formula; space group; method; electron-phonon resistivity at 300 K [micro-ohm cm]
cubic Zr₉AlNi₁₅Ag; Pm-3m; ML-r²SCAN; 76
AlLuB4; P6/mmm; ML-r²SCAN; 9.6
hexagonal Zr₃SiC₂; P6₃/mmc; ML-r²SCAN; 26.7
tetragonal Ca₂Pt₇InBi₃; P4/mmm; ML-r²SCAN; 40.8
monoclinic Nd₆Al₇V₆Ni₃W₆; P2₁/m; ML-r²SCAN; 170
Zr5AsP3; Cm; ML-r²SCAN; 72
tetragonal MgZn₂Ga; P4/mmm; ML-PBEsol+SOC; 5.9
triclinic ordered Mg₁.₇₅Zn₀.₂₅In₃; P-1; ML-r²SCAN; 16.8
hexagonal ScTa₂B₆; P6/mmm; ML-r²SCAN; 8.2
cubic Sr₆Pd₁₃Ga₄; Im-3m; ML-r²SCAN; 23.5
FeIr; Fmm2; ML-PBEsol; 39.1
rhombohedral YZn₃Al₈; R3m; ML-r²SCAN; 15.9
hexagonal CaScSi₄Ni₂; P6₃mc; ML-r²SCAN; 20.1
rhombohedral Zr₃CrMn₈; R3m; ML-PBEsol+SOC; 149
rhombohedral MgCd₃Fe₁₆Co₂; R-3m; ML-PBEsol; 15.7
tetragonal Ce₂TaGa₇Au₂; I4mm; ML-PBEsol; 47
monoclinic BiMo₂; Pm; ML-r²SCAN; 53
tetragonal Ti₄AsS₃; I4/mmm; ML-r²SCAN; 60
MgHf2N2; R-3m; ML-PBEsol; 36.9
tetragonal Zr₆MoPd; P4/mbm; ML-r²SCAN; 78
hexagonal LaSr₅; P6/mmm; ML-r²SCAN; 71
tetragonal BaNiSn₃; I4mm; ML-PBEsol+SOC; 21.0
trigonal Ac₉O₂N₄; P-3c1; ML-r²SCAN; 81
monoclinic BaPd₂SnAs; P2₁/m; ML-r²SCAN; 36.2